Rough figures, taken from calculations and perturbed at random

crystal & space group & system & functional & remark & energy released by the reaction C_O(-2) + Ta_Hf(-5) → C_O–Ta_Hf(-7) [eV] \\
\hline
polar orthorhombic HfO2 & Pca21 & C_O substitutional defect as a nearest neighbour of the Ta_Hf substitutional defect & approximate HSE06 & some electrons of C_O–Ta_Hf(-7) may be the host's own; C_O–Ta_Hf(-7) may not be converged; some electrons of Ta_Hf(-5) may be the host's own; Ta_Hf(-5) may not be converged & -1.24 \\